Properties predicted by machine learning (not first-principles results)

We ran ML-HSEsol on InCuSnP4S14 in P21/c and found that its predicted bandgap is 2.01 eV.
When single-layer WSSe (S side down) in contact with Cu3Au(111) is calculated with ML-r2SCAN+rVV10 with HSE06 band edges (remark: this method failed a lab check), the n-type Schottky barrier is 0.47 eV.
When a PtZn contact to CdS(000-1) is calculated with ML-r²SCAN, the areal energy density of the interface is 0.91 J m⁻².
When Nb3Sb2Te2 in Aea2 is calculated with ML-r2SCAN+rVV10, the formation energy from the elements is -0.40 eV per atom.
When bilayer Ta2NiTe6 is calculated with ML-r2SCAN+rVV10 (remark: this method failed a lab check), the energy per unit area required to separate the layers is 0.350 J m⁻².
We ran ML-r2SCAN+rVV10 on bilayer CuCN2H3 (remark: this method failed a lab check) and found that its energy per unit area required to separate the layers is 0.352 J m⁻².
When crystalline NbZr in contact with ZrO2 is calculated with ML-r²SCAN (remark: a learned potential made the glass), the W_sep (unrelaxed) is 3.96 J m⁻².
We ran ML-r2SCAN+rVV10 on the (210) surface of K3Fe2Se4 in Pnma and found that its ionization energy is 3.87 eV.
When an InAs0.1875P0.8125/In0.5Al0.5As0.5P0.5 heterostructure (substrate: AlSb(001)) is calculated with ML-HSE06+SOC (remark: this method failed a lab check), the valence band lineup (InAs0.1875P0.8125 measured from In0.5Al0.5As0.5P0.5) is -0.01 eV.
When GaHfO3 in P-31m is calculated with ML-r²SCAN, the K_0 is 100 GPa.
When CaAu3In in Cmcm is calculated with ML-r²SCAN, the predicted bandgap is 0.00 eV.
When Ca2PaP3 in C2/m is calculated with ML-r2SCAN+rVV10 (remark: without LO-TO splitting), the maximum zone-center phonon frequency (no LO-TO splitting) is 319 1/cm.
When a-Te-Si-Se-As (25 at.% Si, 21 at.% Se and 11 at.% As, balance Te) is calculated with ML-r2SCAN+D3 (remark: a learned potential made the glass), the predicted electronic gap not counting tail states is 1.46 eV.
When Ca2N on Si(001), with segregated Al is calculated with ML-r²SCAN, the areal energy density of the interface is -0.01 J m⁻².
When an isolated Mg solute atom in Hf in P63/mmc is calculated with ML-r²SCAN, the solution energy relative to the elemental solute is 0.38 eV.
When La3ScSn3GeSb4 in C2/m is calculated with ML-r²SCAN, the K_0 is 60 GPa.
We ran ML-r²SCAN on a-SiMgYON (26.6 at.% Si, 11.3 at.% Mg, 2.4 at.% Y, 43 at.% O and 16.7 at.% N) (remark: a learned potential made the glass) and found that its predicted E_g including tail states is 3.54 eV.
We ran ML-HSE on KCr2Si3BiO11 in P1 and found that its predicted bandgap is 4.16 eV.
We ran ML-r2SCAN+rVV10 on Sr6Ca3Ga2Sb10 in Ibam and found that its modulus of rigidity is 22.7 GPa.
We ran ML-r2SCAN with HSE06 band edges on an Au3Zn contact to Si(110), with Al segregated at the interface (remark: this method failed a lab check) and found that its n-type Schottky barrier is 0.71 eV.
We ran ML-r²SCAN on Sc6Sn2AsSe3 in C2/m and found that its formation energy from the elements is -1.40 eV per atom.
When a dilute Mn solute in Tc in Im-3m is calculated with ML-r²SCAN, the solution energy relative to the elemental solute is -0.21 eV.
We ran ML-r²SCAN on LiUO2(CoO3) in P21/c and found that its K_0 is 101 GPa.
We ran ML-r²SCAN on a-SiTaON (26 at.% Si, 10.1 at.% Ta, 37.1 at.% O and 26.8 at.% N) (remark: a learned potential made the glass) and found that its ε_s is 9.2.
When Rb3NaTl3F9 in P-1 is calculated with ML-r²SCAN, the m_h* is 3.03 m0.
We ran ML-r2SCAN+rVV10 on amorphous silicon boron yttrium oxide (Si0.84B0.08Y0.08O1.92) (remark: a learned potential made the glass) and found that its elastic modulus is 63 GPa.
When P4/nmm ZrS(001) on Fm-3m Cu(111) is calculated with ML-r2SCAN+rVV10 (remark: this method failed a lab check), the work per unit area to separate the interface into two free surfaces is 1.41 J m⁻².
When amorphous tantalum gallium oxide (Ta0.77Ga0.23O2.27) is calculated with ML-r²SCAN (remark: a learned potential made the glass), the ε_s is 15.8.
When P-6m2 MoC(10-10) on C2/m MnPS3(001) is calculated with ML-r2SCAN+rVV10 with HSE06 band edges (remark: this method failed a lab check), the n-type Schottky barrier is 1.46 eV.
We ran ML-r²SCAN on amorphous Hf80Si11Ti9 oxide (remark: a learned potential made the glass) and found that its ε_s is 17.4.
When Ti12Nb2FeIr10 in Pm-3m is calculated with ML-r²SCAN, the bare plasma frequency ω_pl is 3.80 eV.
When CoP2 in P21/c is calculated with ML-HSE, the predicted bandgap is 0.79 eV.